Machine-learning estimates, not calculations

Task: estimate the surrogate r2SCAN result for Ta(i)(0) in WS2 in P63/mmc (bulk 2H).
Answer: migration barrier 1.53 eV

Q: What does surrogate HSE06 give for Y on In's site next to interstitial vanadium (V, which isn't a vacancy) in zinc-blende InP in F-43m?
A: The binding energy of the complex (positive if bound) for Fermi energy at mid-gap is 0.21 eV.

Task: estimate the ML-predicted HSE06 result for Sn on Ga's site next to interstitial O in In0.5Ga0.5As, with In and Ga in alternate (001) planes (the real alloy is mostly random).
Answer: binding energy (positive if they attract) (Sn_Ga(+1) + O_i(0) → Sn_Ga–O_i(+1)) -0.01 eV

Task: estimate the estimated HSE06 result for Sr on Ca moving with a neighbouring V_Ca, q = -2 in fluorite CaF2.
Answer: migration barrier 2.09 eV

Q: What does estimated HSE06 give for Ba replacing a Zr atom next to a Cl_O substitution in monoclinic ZrO2 in P21/c (remark: shallow levels aren't counted)?
A: The +4/+3 level below the conduction band minimum is 5.02 eV.

Task: estimate the ML-estimated HSE06 result for the Be_Si-F_i pair in α-quartz SiO2.
Answer: binding energy (positive if they attract) (Be_Si(0) + F_i(0) → Be_Si–F_i(0)) 1.95 eV

Q: What does estimated HSE06 give for the 1NN complex of H at an interstitial site with the Sc-on-Cd substitution in zinc-blende CdTe in F-43m?
A: The binding energy (positive if they attract) (Sc_Cd(+1) + H_i(-1) → Sc_Cd–H_i(0)) is 0.67 eV.

Task: estimate the ML-estimated HSE06 result for Br on N's site next to Si on N's site in β-Si3N4.
Answer: binding energy (positive if they attract) (Br_N(0) + Si_N(-1) → Br_N–Si_N(-1)) 0.62 eV